Estimated by a model fitted to DFT

We ran estimated r²SCAN+rVV10 on CaGe2O5(010) on hexagonal CdS(10-10) and found that its W_sep is 0.75 J m⁻².

We ran estimated r²SCAN+rVV10 on Zr3AlN(010) on SrCN2(01-12) (remark: this method failed a lab check: work of separation) and found that its W_sep is 1.19 J m⁻².

We ran estimated r²SCAN+rVV10 on the Co(0001)/corundum-structured In2O3(0001) interface (remark: this method failed a lab check: a work of adhesion's change between two substrates) and found that its W_sep is 1.34 J m⁻².

When LaZn5(10-10) on CaHCl(001) is calculated with estimated r²SCAN+rVV10 (remark: this method failed a lab check: work of separation), the W_sep is 0.35 J m⁻².

When InF3(10-14) on LiCl(100) is calculated with estimated r²SCAN+rVV10, the W_sep is 0.68 J m⁻².

When CaWO4(112) on cubic ZnS(111)A is calculated with estimated r²SCAN+rVV10, the W_sep is 0.7 J m⁻².

We ran estimated r²SCAN+rVV10 on ZrMo2(110) on PrPt2(110) and found that its W_sep is 4.61 J m⁻².

We ran estimated r²SCAN+rVV10 on V3B4(001) on Ti(10-11) and found that its W_sep is 5.35 J m⁻².

When Cu2O(111) on MnPS3(001) is calculated with estimated r²SCAN+rVV10, the W_sep is 0.63 J m⁻².

We ran estimated r²SCAN+rVV10 on Fm-3m Pd(110) on Pmmn RuB2(110) and found that its W_sep is 4.1 J m⁻².

We ran estimated r²SCAN+rVV10 on Fm-3m Cu(110) on F-43m ZrCoBi(110) (remark: this method failed a lab check: work of separation) and found that its W_sep is 2.71 J m⁻².

When Hf2Si(101) on IrSi(011) is calculated with estimated r²SCAN+rVV10, the W_sep is 3.79 J m⁻².

We ran estimated r²SCAN+rVV10 on CaAl4O7(100) on KDyS2(10-14) and found that its W_sep is 0.82 J m⁻².

When CuAu3(110) on NbIr3(100) is calculated with estimated r²SCAN+rVV10, the W_sep is 4.26 J m⁻².

When Fm-3m HoTe(100) on Im-3m Na(100) is calculated with estimated r²SCAN+rVV10, the W_sep is 0.6 J m⁻².

When P-6m2 WC(10-11) on P21/c Co2Al9(101) is calculated with estimated r²SCAN+rVV10, the W_sep is 3.74 J m⁻².

We ran estimated r²SCAN+rVV10 on Cr3C2(001) on hexagonal La(0001) and found that its W_sep is 3.06 J m⁻².

We ran estimated r²SCAN+rVV10 on SrSe(100) on B2O3(01-11) and found that its W_sep is 0.54 J m⁻².

We ran estimated r²SCAN+rVV10 on InP(100) on ZrOS(100) and found that its W_sep is 2.16 J m⁻².

When Fm-3m Au(110) on P4/mbm Nb3Si2(110) is calculated with estimated r²SCAN+rVV10, the W_sep is 3.65 J m⁻².

We ran estimated r²SCAN+rVV10 on Co2Si(100) on Pb(100) and found that its W_sep is 2.71 J m⁻².

We ran estimated r²SCAN+rVV10 on the Co(0001)/ScB2(10−11) interface (remark: this method has passed no lab check, and failed one on pairs that react) and found that its W_sep is 3.95 J m⁻².

When the Sb(0001)/WB(112) interface is calculated with estimated r²SCAN+rVV10 (remark: this method has passed no lab check, and failed one on pairs that react), the W_sep is 1.22 J m⁻².

When CoSi2(110) on VP(10-10) is calculated with estimated r²SCAN+rVV10, the W_sep is 2.93 J m⁻².

We ran estimated r²SCAN+rVV10 on CdTe(111)B on Hf2N2S(0001) and found that its W_sep is 0.47 J m⁻².

When LaPd3(100) on Ag2GeS3(110) is calculated with estimated r²SCAN+rVV10 (remark: this method failed a lab check: work of separation), the W_sep is 2.24 J m⁻².

When Cr(100) on FeNi3(110) is calculated with estimated r²SCAN+rVV10, the W_sep is 4.19 J m⁻².

We ran estimated r²SCAN+rVV10 on InGaN2(100) [wurtzite (11-20)] on SrGeTeO6(11-20) and found that its W_sep is 1.22 J m⁻².

When FeNi3(110) on Mg2V2O7(010) is calculated with estimated r²SCAN+rVV10 (remark: this method failed a lab check: work of separation), the W_sep is 1.64 J m⁻².

When CoSi(110) on TmAu(110) is calculated with estimated r²SCAN+rVV10, the W_sep is 2.92 J m⁻².

We ran estimated r²SCAN+rVV10 on SrBiO3(011) on SiC(111)B (F-43m) and found that its W_sep is 2.65 J m⁻².

When the Ni(111)/HfC(001) interface is calculated with estimated r²SCAN+rVV10 (remark: this method has passed no lab check, and failed one on pairs that react), the W_sep is 3.12 J m⁻².